Machine-learning estimates, not calculations

At the surrogate r²SCAN+rVV10 level, P-6m2 niobium nitride (10-12)/F-43m titanium cobalt antimonide (100) (remark: this method failed a lab check: work of separation) shows a work per unit area to separate the interface into two free surfaces of 3.7 J/m².
According to surrogate r²SCAN+rVV10, R-3m Bi3Se4(0001) on Fm-3m TaN(100) has a work per unit area to separate the interface into two free surfaces of 1.3 J/m².
According to surrogate r²SCAN+rVV10, P6_3/mmc nickel antimonide (10-10)/P4/nmm bismuth oxyfluoride (001) (remark: this method failed a lab check: work of separation) has a work per unit area to separate the interface into two free surfaces of 0.2 J/m².
According to surrogate r²SCAN+rVV10, P6_3/mmc cobalt (10-10)/I4/mcm ditantalum boride (211) has a work per unit area to separate the interface into two free surfaces of 4.6 J/m².
At the surrogate r²SCAN+rVV10 level, I4/mcm Ba3TiS5(001) on P4/nmm LaOBr(001) shows a work per unit area to separate the interface into two free surfaces of 0.5 J/m².
According to surrogate r²SCAN+rVV10, Pm-3m strontium titanate (110)/Pm-3m potassium zinc fluoride (100) has a work per unit area to separate the interface into two free surfaces of 1.1 J/m².
At the surrogate r²SCAN+rVV10 level, Pm-3m ZrIr3 (111)/Fm-3m dysprosium dihydride (111) shows a work per unit area to separate the interface into two free surfaces of 3 J/m².
At the surrogate r²SCAN+rVV10 level, Pnma IrSi(101) on P-6m2 LiPd(10-11) shows a work per unit area to separate the interface into two free surfaces of 2.9 J/m².
At the surrogate r²SCAN+rVV10 level, Pm-3m HoMg (110)/P6_3/mmc thulium (0001) shows a work per unit area to separate the interface into two free surfaces of 2.2 J/m².
According to surrogate r²SCAN+rVV10, P-31m ditantalum nitride (0001)/P-3m1 titanium diselenide (0001) has a work per unit area to separate the interface into two free surfaces of 2.4 J/m².
According to surrogate r²SCAN+rVV10, Na(110) on AlF3(10−10) (rhombohedral trifluoride structure) (remark: this method failed a lab check: a work of adhesion's change between two substrates) has a reversible work per unit area to separate the interface into two free surfaces of 0.8 J/m².
At the surrogate r²SCAN+rVV10 level, Fm-3m mercuric fluoride (111)/C2/c bismuth vanadate (010) shows a work per unit area to separate the interface into two free surfaces of 0.7 J/m².